Machine-learning estimates, not calculations

Compound & System & Functional & Remark & Transition level ε(0/−1) measured from the VBM [eV] \\
\hline
ferroelectric orthorhombic hafnium dioxide & W–W defect pair ($\mathrm{W_{Hf}}$–$\mathrm{W_{Hf}}$) & surrogate HSE06 & shallow levels aren't counted & 4.73 \\